To the reader: each result here is what a machine-learned model estimates the named functional would give, not a calculation or measurement. Some random noise has been added.

Next is an interface holding phosphorus at a coverage of 0.50 ML between Ag(111) and TeO2(101) (paratellurite type) (remark: not checked against measurements), where surrogate r2SCAN puts the separation energy per unit area (after relaxation, impurity kept on the side that minimizes the energy) at 0.3 J m-2.
Note on an extra boron atom between lattice sites in the interfacial region of Sc2Sb/SiGe(100) (remark: an idealized interface): interfacial segregation energy (energy at the preferred interface site, taking the semiconductor interior as zero) with surrogate r2SCAN is -2.99 eV.
The value we adopt for the surrogate r2SCAN bulk-to-interface transfer energy (dopant energy at the best interface site minus that in the semiconductor) of the B_Ge substitutional defect placed at the Ti5Si3-on-Ge(100) interface (remark: an idealized interface) is -1.0 eV.
Within the surrogate HSE06 approximation, the stepwise interstitial binding energy for the Cr_i defect added to the Te2V cluster in diamond-cubic germanium (remark: all defects neutral) takes the value about 1.8 eV.
In surrogate HSE06, the complex binding energy (neutral pair from neutral constituents, > 0 is attractive) associated with a vacancy of As next to Br on As's site in zinc-blende GaAs (F-43m) is 1.72 eV.
Turning to interstitial lithium at the TiSb/Si(100) interface (remark: an idealized interface), the surrogate r2SCAN segregation energy (energy change on moving the dopant from inside the semiconductor to its most stable interface site) amounts to about -0.6 eV.
Surrogate r2SCAN puts the interfacial segregation energy (energy at the preferred interface site, taking the semiconductor interior as zero) for an interstitial chlorine atom sitting between the Zr3In film and the Si(100) surface (remark: an idealized interface) at -5.0 eV.
Question: For Ni(001) bonded to Y2SiO5(001) (X2 oxyorthosilicate type) with 0.25 ML of sulfur in between (remark: not checked against measurements), what is the relaxed adhesion energy (work per area to split the interface, minimized over which surface keeps the impurity) in surrogate r2SCAN? Answer: 0.4 J m-2.
